ML WSi2N4/tin(101); ML-r2SCAN+rVV10 with HSE06 band edges (remark: this method failed a lab check); Schottky barrier to the conduction band: 1.09 eV
ML WSi2N4/antimony(01-12); ML-r2SCAN+rVV10 with HSE06 band edges (remark: this method failed a lab check); Schottky barrier to the conduction band: 1.11 eV
ML WSSe (S side down)/indium(001); ML-r2SCAN+rVV10 with HSE06 band edges (remark: this method failed a lab check); Schottky barrier to the conduction band: 0.36 eV
ML molybdenum ditelluride/lead(100); ML-r2SCAN+rVV10 with HSE06 band edges (remark: this method failed a lab check); Schottky barrier to the conduction band: 0.47 eV
ML palladium disulfide/copper(100); ML-r2SCAN+rVV10 with HSE06 band edges (remark: this method failed a lab check); Schottky barrier to the conduction band: 0.58 eV
ML tin disulfide/gold(110); ML-r2SCAN+rVV10 with HSE06 band edges (remark: this method failed a lab check); Schottky barrier to the conduction band: 0.16 eV
ML platinum diselenide/purple plague (111); ML-r2SCAN+rVV10 with HSE06 band edges (remark: this method failed a lab check); Schottky barrier to the conduction band: 0.88 eV
ML tin disulfide/zirconium carbide (100); ML-r2SCAN+rVV10 with HSE06 band edges (remark: this method failed a lab check); Schottky barrier to the conduction band: 0.14 eV
monolayer PdSe2 on Pt(100); ML-r2SCAN+rVV10 with HSE06 band edges (remark: this method failed a lab check); Schottky barrier to the conduction band: 0.96 eV
ML MoSSe (Se side down)/gold(111); ML-r2SCAN+rVV10 with HSE06 band edges (remark: this method failed a lab check); Schottky barrier to the conduction band: 0.92 eV
monolayer Sb2Te3 on Ag(100); ML-r2SCAN+rVV10 with HSE06 band edges (remark: this method failed a lab check); Schottky barrier to the conduction band: -0.30 eV
monolayer SnS2 on PtTe; ML-r2SCAN+rVV10 with HSE06 band edges (remark: this method failed a lab check); Schottky barrier to the conduction band: 0.26 eV